Surrogate-model predictions

Compound; Theory; Ideal work of separation [J m⁻²]
orthorhombic LaYO₃(100) deposited on rhombohedral KTbS₂(101̄4); ML-predicted r2SCAN+rVV10; 0.9